# Surrogate-model predictions for materials that may not exist (not simulated directly)

In<sub>x</sub>Ga<sub>1−x</sub>As (x = 0.5)–GaAs heterointerface (substrate: In<sub>0.875</sub>Al<sub>0.125</sub>P(001)) | ML-HSE06+SOC (remark: this method failed a lab check) | conduction band offset ΔE<sub>c</sub> (positive if lower in In<sub>0.5</sub>Ga<sub>0.5</sub>As): 0.2 eV
bismuth in tantalum at 750 K | ML-r2SCAN | grain boundary segregation free energy: -0.7 eV